Estimates, from a fitted model

Summary
K4Mn3S5
ML-estimated photoelectric work function: 3.5 electron-volts
NaAlKF₆ -> ML-estimated work function: 6.69 electronvolts